Output of a DFT surrogate for real and hypothetical materials (not simulated directly).

* P6322 Ni3N(0001) on P21 HfZrO4(001) [ferroelectric hafnia (100)]: ML-r²SCAN+rVV10 with HSE06 band edges (remark: this method failed a lab check) hole barrier 3.9 eV
* BiCoMgRh in Pmm2: ML-DFT (r2SCAN) magnetisation 0.01 T
* Pt4Ge in P4/mmm: ML-DFT (r2SCAN) longitudinal sound speed 4.1 km/s
* GaMn2PtTa5Ti3 in I4/mmm: ML-DFT (r2SCAN) magnetisation 0.01 T